Estimated by a model fitted to DFT

{"compound": "Pm-3m MgAg(100) on P21/c PrCuS2(001)", "method": "ML-estimated r²SCAN+rVV10", "remark": "this method failed a lab check: work of separation", "W_sep [J/m2]": 1.06}
{"compound": "ScAl3 (100) (Pm-3m)/Cu3Au (100) (Pm-3m) junction", "method": "ML-estimated r²SCAN+rVV10", "W_sep [J/m2]": 3.39}
{"compound": "BaHBr (001) (P4/nmm)/Rb2O (100) (Fm-3m) junction", "method": "ML-estimated r²SCAN+rVV10", "W_sep [J/m2]": 0.21}
{"compound": "Ti2O (01-11) (P-3m1)/LaB6 (111) (Pm-3m) junction", "method": "ML-estimated r²SCAN+rVV10", "W_sep [J/m2]": 2.15}
{"compound": "Cu2SnTe3 (121) (Imm2)/TbMg (110) (Pm-3m) junction", "method": "ML-estimated r²SCAN+rVV10", "W_sep [J/m2]": 1.84}
{"compound": "FeSe2 (010) (Pnnm)/C (100) (Fd-3m) junction", "method": "ML-estimated r²SCAN+rVV10", "W_sep [J/m2]": 1.82}
{"compound": "Mo (100) (Im-3m)/Ni3P (110) (I-4) junction", "method": "ML-estimated r²SCAN+rVV10", "W_sep [J/m2]": 4.01}
{"compound": "CaF2 (110) (Fm-3m)/KErS2 (0001) (R-3m) junction", "method": "ML-estimated r²SCAN+rVV10", "W_sep [J/m2]": 0.25}